A fitted model's guesses for real and hypothetical materials (not calculations).

ML-r²SCAN run on gupeiite (triiron silicide), iron–silicon anti-site defect pair, charge: 0 finished: total energy change on exchanging the positions of two nearby atoms = 0.40 eV
ML-r²SCAN with HSE06 band edges run on BiNbO4 (space group C2/c), Bi on Nb's site, in the growth that favours it most (remark: further charges may be stable) finished: formation energy ΔE_f with the Fermi level at the center of the bandgap = 0.50 eV
ML-r²SCAN run on K6HgAsHF12 (space group P-1) finished: hole mass = 17.4 m0
ML-r²SCAN run on Ca2NbIrO6 (space group P2_1/c), (10-1) slab finished: surface energy σ = 1.58 J m-2